Estimated by a model fitted to DFT

1. FeCo(110) [Pm$\bar{3}$m]/NaInSe$_2$(10$\bar{1}$1) [R$\bar{3}$m] interface: ML-estimated r2SCAN+rVV10 (remark: this method failed a lab check: work of separation) ideal work of separation 1.7 J/m²
2. R-3m HgIn(01-12) on Cmce FeSi2(010): ML-estimated r2SCAN+rVV10 (remark: this method failed a lab check: work of separation) ideal work of separation 1.7 J/m²